Ho2PdO5 (P2_1/c), temperature: 300 K
functional: ML-r2SCAN meta-GGA
four phonon percent of heat carrying phonons scattering: 6.9

Mn2Ru2O7 (Fd-3m)
functional: ML-r2SCAN meta-GGA
largest atomic moment: 3.79 μB